According to ML-r2SCAN+rVV10 on a learned potential's paths, selenium interstitial migration in BeMgSe<sub>2</sub> (P-1, No. 2) (path: the easiest) has a migration barrier of 0.35 eV.
At the ML-r2SCAN on a learned potential's paths level, osmium vacancy hopping in Os<sub>2</sub>Ge (Pnnm, No. 58) (path: the easiest) shows a migration barrier of 2.52 eV.
At the ML-r2SCAN on a learned potential's paths level, rhodium vacancy hopping in half-Heusler ZrRhSb (path: the easiest) shows a migration barrier of 2.45 eV.
According to ML-r2SCAN on a learned potential's paths, Si migration by the interstitial mechanism in Y4Mg3Si2 (Amm2) (path: the easiest) has a migration barrier of 1.06 eV.
According to ML-r2SCAN on a learned potential's paths, Ag migration by the vacancy mechanism in Ag3Sn (I4/mmm) (path: the easiest) has a migration barrier of 0.34 eV.
At the ML-r2SCAN on a learned potential's paths level, yttrium vacancy hopping in YRhO (Cmcm, No. 63) (path: the easiest) shows a migration barrier of 1.92 eV.
At the ML-r2SCAN on a learned potential's paths level, zinc interstitial migration in zinc silicon phosphide (I-42d, No. 122) (ion charge: 2, path: the easiest) shows a migration barrier of 0.33 eV.
According to ML-HSE06 on a learned potential's paths, yttrium vacancy hopping in YScZrO<sub>5</sub> (R-3, No. 148) (ion charge: 1, path: the easiest) has a migration barrier of 2.44 eV.
At the ML-r2SCAN on a learned potential's paths level, iron vacancy hopping in Fe<sub>5</sub>B<sub>3</sub> (Fmmm, No. 69) (path: the easiest) shows a migration barrier of 1.63 eV.
According to ML-HSE06 on a learned potential's paths, germanium interstitial migration in cubic dicalcium germanide (path: the easiest) has a migration barrier of 1.04 eV.
At the ML-HSE06 on a learned potential's paths level, gallium vacancy hopping in ordered Ga<sub>0.5</sub>Al<sub>0.5</sub>SiAs (Pmn2<sub>1</sub>, No. 31) (ion charge: 2, path: the easiest) shows a migration barrier of 1.61 eV.
At the ML-r2SCAN on a learned potential's paths level, gallium vacancy hopping in GaAsO<sub>3</sub> (R-3, No. 148) (ion charge: 1, path: the easiest) shows a migration barrier of 1.46 eV.
According to ML-r2SCAN on a learned potential's paths, copper interstitial migration in Cu<sub>3</sub>Ag (Pm-3m, No. 221) (path: the easiest) has a migration barrier of 0.13 eV.
At the ML-r2SCAN on a learned potential's paths level, Ga migration by the vacancy mechanism in NbGa (Cmcm) (path: the easiest) shows a migration barrier of 0.65 eV.
According to ML-r2SCAN on a learned potential's paths, strontium vacancy hopping in SrCa<sub>2</sub>PbSe<sub>4</sub> (P4/mmm, No. 123) (ion charge: 1, path: the easiest) has a migration barrier of 2.09 eV.
At the ML-HSE06 on a learned potential's paths level, oxygen interstitial migration in Bi<sub>2</sub>Mn<sub>2</sub>O<sub>7</sub> (Fd-3m, No. 227) (path: the easiest) shows a migration barrier of 1.25 eV.
At the ML-HSE06 on a learned potential's paths level, sodium vacancy hopping in RbNaMo<sub>3</sub>O<sub>10</sub> (C2/c, No. 15) (ion charge: 1, path: the easiest) shows a migration barrier of 1.21 eV.
At the ML-r2SCAN on a learned potential's paths level, indium interstitial migration in indium phosphide (F-43m, No. 216) (ion charge: 3, path: the easiest) shows a migration barrier of 0.87 eV.
At the ML-r2SCAN+rVV10 on a learned potential's paths level, tin interstitial migration in ZnSnSbP (Cc, No. 9) (ion charge: 3, path: the easiest) shows a migration barrier of 0.48 eV.
According to ML-HSE06 on a learned potential's paths, barium vacancy hopping in barium chromate (P2<sub>1</sub>/c, No. 14) (ion charge: 2, path: the easiest) has a migration barrier of 1.56 eV.
At the ML-r2SCAN on a learned potential's paths level, zinc vacancy hopping in ordered Zn<sub>0.75</sub>Mg<sub>0.25</sub>S (I-42m, No. 121) (ion charge: 2, path: the easiest) shows a migration barrier of 1.10 eV.
According to ML-r2SCAN on a learned potential's paths, silicon vacancy hopping in olivine-type MgCoSiO<sub>4</sub> (path: the easiest) has a migration barrier of 1.98 eV.
According to ML-r2SCAN on a learned potential's paths, carbon vacancy hopping in eta-Mo<sub>4</sub>Ni<sub>2</sub>C (path: the easiest) has a migration barrier of 3.08 eV.
According to ML-r2SCAN on a learned potential's paths, technetium interstitial migration in MgTcC<sub>2</sub> (R-3m, No. 166) (path: the easiest) has a migration barrier of 0.68 eV.
At the ML-r2SCAN+U on a learned potential's paths level, Ni migration by the vacancy mechanism in NiNb2O6 (Pbcn) (charge: 2, path: the easiest) shows a migration barrier of 2.02 eV.
According to ML-r2SCAN+rVV10 on a learned potential's paths, silicon interstitial migration in CaHgSi<sub>2</sub>P<sub>4</sub> (I-4, No. 82) (ion charge: 2, path: the easiest) has a migration barrier of 0.65 eV.
According to ML-r2SCAN on a learned potential's paths, calcium vacancy hopping in LiCa<sub>2</sub>Si (P-6m2, No. 187) (path: the easiest) has a migration barrier of 0.46 eV.
According to ML-r2SCAN on a learned potential's paths, oxygen vacancy hopping in La<sub>2</sub>Cu<sub>2</sub>O<sub>5</sub> (P-1, No. 2) (ion charge: -2, path: the easiest) has a migration barrier of 0.74 eV.
At the ML-HSE06 on a learned potential's paths level, cadmium vacancy hopping in ordered CdTe<sub>0.25</sub>Se<sub>0.75</sub> (P-43m, No. 215) (ion charge: 2, path: the easiest) shows a migration barrier of 0.86 eV.
At the ML-r2SCAN on a learned potential's paths level, tellurium vacancy hopping in TiSiTe<sub>3</sub> (P-1, No. 2) (path: the easiest) shows a migration barrier of 1.03 eV.
At the ML-r2SCAN+rVV10 on a learned potential's paths level, Sr migration by the vacancy mechanism in Sr12ZnPd5 (C2/m) (path: the easiest) shows a migration barrier of 0.54 eV.
According to ML-r2SCAN on a learned potential's paths, tantalum vacancy hopping in ditantalum silicide (Fddd, No. 70) (path: the easiest) has a migration barrier of 2.44 eV.